Values estimated by a neural network for possibly hypothetical materials (not simulated directly).

formula	symmetry	method	predicted band gap [eV]
monoclinic SbON	P2_1/c	ML-r2SCAN meta-GGA	1.9
hexagonal Mo2Pd6Ag	P-6m2	ML-r2SCAN meta-GGA	0.0
Ba3Sc2MoO9	Immm	ML-r2SCAN meta-GGA	2.0
orthorhombic Ta2TeS3	Imm2	ML-r2SCAN+rVV10	0.0
Ti2Pd15	I4/mmm	ML-r2SCAN meta-GGA	0.0
MgCdZnF6	P42nm	ML-r2SCAN meta-GGA	4.6
Tl2LiAgBr6	P-3m1	ML-r2SCAN+U+rVV10	0.1
monoclinic La24Sc10Co9Pd6Au6	C2/m	ML-r2SCAN meta-GGA	0.0